{"compound": "CoAu", "space_group": "Pnma", "method": "ML-HSE06", "estimated band gap [eV]": 0.00}
{"compound": "BiNi4O8", "space_group": "R-3m", "method": "ML-HSE06", "estimated band gap [eV]": 0.17}
{"compound": "Ni2In3VO9", "space_group": "Cmcm", "method": "ML-HSE06", "estimated band gap [eV]": 2.67}
{"compound": "orthorhombic C2H2BrN3", "space_group": "Pbca", "method": "ML-HSE06", "estimated band gap [eV]": 5.29}
{"compound": "rhombohedral Ni2In9", "space_group": "R-3m", "method": "ML-HSE06", "estimated band gap [eV]": 0.00}
{"compound": "monoclinic MnTeO4·H2O", "space_group": "C2/c", "method": "ML-HSE06", "estimated band gap [eV]": 2.16}
{"compound": "VCoNb2O8", "space_group": "P-1", "method": "ML-HSE06", "estimated band gap [eV]": 2.52}
{"compound": "Li6Zn6NbO4(AsO4)5", "space_group": "P1", "method": "ML-DD-r2SCANH with spin-orbit coupling", "estimated band gap [eV]": 6.88}
{"compound": "tetragonal CsLi(NO3)2", "space_group": "I-42d", "method": "ML-GW (G0W0 from r2SCAN)", "estimated band gap [eV]": 8.18}
{"compound": "monoclinic MgMoS4", "space_group": "C2/m", "method": "ML-QSGW", "estimated band gap [eV]": 1.92}
{"compound": "BaVS2", "space_group": "P4/nmm", "method": "ML-GW (G0W0 from HSE06)", "estimated band gap [eV]": 1.18}
{"compound": "trigonal Zn3S4", "space_group": "P-3m1", "method": "ML-DD-r2SCANH", "estimated band gap [eV]": 1.91}
{"compound": "trigonal Ga4Cr2O9", "space_group": "P-3c1", "method": "ML-HSE06", "estimated band gap [eV]": 4.79}
{"compound": "triclinic Tm2MgScCrS7", "space_group": "P1", "method": "ML-HSE06", "remark": "4f levels left out", "estimated band gap [eV]": 2.32}
{"compound": "CaZn2Se3", "space_group": "Imm2", "method": "ML-G0W0 with spin-orbit coupling", "estimated band gap [eV]": 3.11}
{"compound": "monoclinic Sb2Zr6O15", "space_group": "Pc", "method": "ML-HSE06", "estimated band gap [eV]": 3.73}
{"compound": "monoclinic BaLaAgS3", "space_group": "C2/m", "method": "ML-HSE06", "estimated band gap [eV]": 1.82}
{"compound": "orthorhombic AgCuGaAlS4", "space_group": "P222_1", "method": "ML-HSE06", "estimated band gap [eV]": 2.50}
{"compound": "tetragonal Cs6Cd3SiGe4", "space_group": "I4_1/amd", "method": "ML-GW (G0W0 from r2SCAN)", "estimated band gap [eV]": 1.27}
{"compound": "monoclinic Cs4K2Mn3F18", "space_group": "P2_1", "method": "ML-HSE06", "estimated band gap [eV]": 4.50}
{"compound": "rhombohedral GaGe8P", "space_group": "R3m", "method": "ML-HSE06", "estimated band gap [eV]": 0.80}
{"compound": "trigonal Zn6In3GaAl2S15", "space_group": "P31m", "method": "ML-HSE06", "estimated band gap [eV]": 1.95}
{"compound": "tetragonal Zn2ZrTe4", "space_group": "I-4", "method": "ML-HSE06", "estimated band gap [eV]": 1.29}
{"compound": "monoclinic Au2InGaBr4", "space_group": "P2/m", "method": "ML-HSE06", "estimated band gap [eV]": 1.57}